{"formula": "cubic MnRuV2", "sg": "Fm-3m", "xc": "ML-r²SCAN", "lowest plasmon energy ħω_pl [eV]": 11.5}
{"formula": "triclinic Ba4La2MgZn2", "sg": "P1", "xc": "ML-r²SCAN", "r.m.s. Fermi speed [×10⁵ m/s]": 1.92}
{"formula": "Ba3CaMn2O8", "sg": "P4mm", "xc": "ML-r2SCAN+U and HSE06", "maximum effective transverse piezoelectric stress constant of a clamped thin film [C m⁻²]": 0.37}
{"formula": "Al0.0625Ga0.9375As0.625P0.375/AlP0.1875As0.8125 heterojunction on a (110) InP substrate", "xc": "ML-HSE06 + SOC", "predicted band gap E_g of Al0.0625Ga0.9375As0.625P0.375 [eV]": 0.67}